compound	symmetry	system	theory	remark	result
GdZrO4	C2/m	-	ML-DFT (r2SCAN)	-	predicted band-gap energy 3.88 eV
V14Fe3Se4S16	P42/m	-	ML-r²SCAN+D4	-	shear modulus 51 GPa
P4/mmm TaRu(111) on Fm-3m Fe3Al(100)	-	-	ML-r²SCAN+rVV10	this method failed a lab check	work of separation 5.13 J/m²
Au$_3$RhNi$_9$Hf$_8$O	P4/mmm, tetragonal	-	ML-DFT (r2SCAN)	-	predicted band-gap energy 0.00 eV
nickel(111) on ruthenium monosilicide (110)	-	-	ML-r²SCAN+rVV10	this method failed a lab check	work of separation 4.22 J/m²
titanium aluminide on Ga$_2$AsSb(001)	-	-	ML-DFT (r2SCAN)	-	areal energy density of the interface 0.47 J/m²
rhenium(10$\bar{1}$0) contact to 1L-α-In$_2$Se$_3$ (octahedral indium down)	-	-	ML-r²SCAN+rVV10	-	rigid work of separation 4.57 J/m²
NdSc2Ga4Rh9C	I4/mcm	-	ML-DFT (r2SCAN)	4f levels left out	predicted band-gap energy 0.00 eV
lanthanum hexaboride on gallium nitride (10$\bar{1}$0)	-	-	ML-DFT (r2SCAN)	-	areal energy density of the interface 1.86 J/m²
crystalline Zr$_3$TiN$_4$/amorphous hafnium oxide interface	-	-	ML-DFT (r2SCAN)	a learned potential made the glass; this method failed a lab check	effective work function (EWF) 3.45 eV
NbRbO$_3$	Pm$\bar{3}$m, cubic	-	ML-HSEsol	without LO-TO splitting	highest phonon wavenumber at q = 0 (without LO–TO splitting) 440 cm⁻¹
orthorhombic lanthanum yttrium oxide (100) on orthorhombic InGaN$_2$(100) [wurtzite (11-20)]	-	-	ML-r²SCAN+rVV10 with HSE06 band edges	-	valence-band edge of LaYO$_3$ above that of InGaN$_2$ -1.75 eV
BaEr2FeBi3Mo2O16	P1	-	ML-DFT (r2SCAN)	-	m$_e$* 6.0 m0
SnZnCu$_2$Se$_4$	I$\bar{4}$, tetragonal	Cu-on-Sn antisite defect	ML-hybrid DFT (HSE06)	further charges may be stable	transition level ε(−1/0) measured from the VBM 0.24 eV
SrAu2ZnIn	I-4m2	-	ML-DFT (r2SCAN)	-	ΔE$_f$ -0.57 eV/atom
Cd$_2$TlAl$_2$Br$_2$Cl$_8$	P1, triclinic	-	ML-hybrid DFT (HSE06)	-	predicted band-gap energy 3.35 eV